formula; space group; system; theory; remark; result
Ga2S3; Cc; Ni on Ga's site; ML-r2SCAN with HSE06 band edges; further charges may be stable; transition level ε(0/−) measured from the VBM 0.96 eV
Rh(100) contact to 1L ZrS2; -; -; ML-r2SCAN+rVV10 with HSE06 band edges; this method failed a lab check; electron Schottky barrier 0.68 eV
PrClF2; R-3m; -; ML-hybrid DFT (HSE06); 4f levels left out; estimated band gap 7.27 eV
glassy La0.86Hf0.1Zr0.04OxNy (N/(N+O) = 0.23); -; -; ML-DFT (r2SCAN); a learned potential made the glass; low-frequency dielectric constant 27.1